Task: estimate the ML-DFT-r2SCAN result for Ti2NbGe2 (P4/mbm, #127).
Answer: ε_2 at 633 nm 18.7